ML estimates for real and hypothetical materials (not calculations)

RbRhMo2O8 (space group P-3m1) by ML-r2SCAN meta-GGA -> CBM effective mass 2.67 m_e
Ca2Cr3AgTeP4O20 (space group #9) by ML-r2SCAN+U -> CBM effective mass 7.8 m_e
Cs2PSe2S (space group #12) by ML-r2SCAN+rVV10 -> CBM effective mass 0.80 m_e
LiAlSe2 (space group I4/mcm) by ML-r2SCAN+rVV10 -> CBM effective mass 0.36 m_e
RaGeTe3 (space group #14) by ML-HSE06 with spin-orbit coupling where it matters, over all directions -> CBM effective mass 0.59 m_e
Cs5GdMo4O16 (cesium gadolinium molybdenum oxide) (space group #13) by ML-r2SCAN meta-GGA -> CBM effective mass 8.4 m_e
RbW3Cl9 (rubidium tungsten chloride) (space group #162) by ML-r2SCAN+U -> CBM effective mass 18.3 m_e
Rb3VCl6 (space group C2/c) by ML-r2SCAN+U+rVV10 -> CBM effective mass 26.4 m_e
BaEuOS (space group #186) by ML-r2SCAN meta-GGA -> CBM effective mass 0.60 m_e
C13H16N6O (space group #2) by ML-r2SCAN+rVV10 -> CBM effective mass 6.4 m_e
Na3Ti2O2(PO4)2F (space group #42) by ML-r2SCAN meta-GGA -> CBM effective mass 4.4 m_e
Sc4ZnSi3Te4As4 (space group P3m1) by ML-HSE06+SOC -> CBM effective mass 0.44 m_e